Rough figures, taken from calculations and perturbed at random

Formula  System  Functional  Remark  (-2/-3) level's depth below the conduction band minimum [eV]
α-aluminum oxide  Si_Al  approximate HSE06  some electrons of Si_Al(-2) may be the host's own; some electrons of Si_Al(-3) may be the host's own  0.06